Estimates for ideal, clean interfaces

{"compound": "I-42d AgInS2 (110) on P63/mmc InSe (0001)", "method": "ML-estimated r2SCAN+rVV10", "interface separation energy [J/m²]": 0.2}
{"compound": "P4/nmm CaHBr (001) on Pnma Sb2S3 (100)", "method": "ML-estimated r2SCAN+rVV10", "interface separation energy [J/m²]": 0.2}
{"compound": "F-43m NiMnSb (100) on F-43m ScAuSn (100)", "method": "ML-estimated r2SCAN+rVV10", "remark": "this method failed a lab check: work of separation", "interface separation energy [J/m²]": 2.3}
{"compound": "P63/mmc Os (10-10) on Pm-3m CsAu (100)", "method": "ML-estimated r2SCAN+rVV10", "remark": "this method failed a lab check: work of separation", "interface separation energy [J/m²]": 1.6}